BaZnGeRhAu₁₁ (Cmmm) was studied in ML-DFT (r2SCAN), where its reflectance (550 nm) equals 58 %.
Within ML-r2SCAN+rVV10, LaCuAg₃Sb₆Te₁₁ (Fm3̄m) is found to have a reflectance (550 nm) of 62 %.
Y₄Sc₁₂Mo₃WN₆ (P3m1) was studied in ML-DFT (r2SCAN), where its reflectance (550 nm) equals 45 %.
Within ML-DFT (r2SCAN), Pt4W9AuC3 (Pc) is found to have a reflectance (550 nm) of 56 %.
Within ML-DFT (r2SCAN), CuAu₄Rh₂ (I4/mmm) is found to have a reflectance (550 nm) of 62 %.
PdAgZn14 (P4/mmm) was studied in ML-DFT (r2SCAN), where its reflectance (550 nm) equals 80 %.
Au₂Sb₃ (Fdd2) was studied in ML-DFT (r2SCAN), where its reflectance (550 nm) equals 68 %.
Y5CS4 (I4/m) was studied in ML-DFT (r2SCAN), where its reflectance (550 nm) equals 14 %.
LiRh4Pd (P4/mmm) was studied in ML-DFT (r2SCAN), where its reflectance (550 nm) equals 76 %.
Zr₂CaAu₄Ge₃ (P4̄m2) was studied in ML-DFT (r2SCAN), where its reflectance (550 nm) equals 53 %.
ZrCuGa (P6̄2c) was studied in ML-DFT (r2SCAN), where its reflectance (550 nm) equals 52 %.
Y4ZnGa4Rh (P-62m) was studied in ML-DFT (r2SCAN), where its reflectance (550 nm) equals 51 %.